crystal	space group	functional	remark	result
Pb0.5Ba0.5HfO3/lanthanum scandate heterostructure, (001) orientation, at the in-plane lattice constant of LaSc0.5In0.5O3	-	an ML model of a dielectric-dependent hybrid + spin-orbit coupling	this method failed a lab check	hole barrier from the first layer into the second 0.43 eV
monoclinic C12H12MnN10O2	#14	ML-r2SCAN+rVV10	-	bulk modulus 18.1 GPa